TcFe<sub>5</sub> (space group P-3m1) by ML-DFT-r2SCAN -> rms Fermi velocity 3.13 ×10⁵ m/s
SrMg<sub>4</sub>Ni (space group Pmma) by ML-DFT-r2SCAN -> rms Fermi velocity 5.42 ×10⁵ m/s
BaTc<sub>3</sub>Ge<sub>2</sub> (space group P6/mmm) by ML-DFT-r2SCAN -> rms Fermi velocity 3.69 ×10⁵ m/s
FeRhAu<sub>6</sub> (space group P4/mmm) by ML-DFT-r2SCAN -> rms Fermi velocity 4.66 ×10⁵ m/s
Li<sub>2</sub>AlZn<sub>2</sub>Ga<sub>4</sub>Cu<sub>9</sub> (space group I4/mcm) by ML-DFT-r2SCAN -> rms Fermi velocity 10.4 ×10⁵ m/s
Sc<sub>6</sub>AlSn (space group Pm-3) by ML-DFT-r2SCAN -> rms Fermi velocity 2.67 ×10⁵ m/s
Sr<sub>3</sub>Y<sub>2</sub>Si<sub>3</sub> (space group Fmm2) by ML-DFT-r2SCAN -> rms Fermi velocity 2.12 ×10⁵ m/s
Ca<sub>2</sub>Ir<sub>2</sub>GaSn<sub>3</sub> (space group Cm) by ML-DFT-r2SCAN -> rms Fermi velocity 6.05 ×10⁵ m/s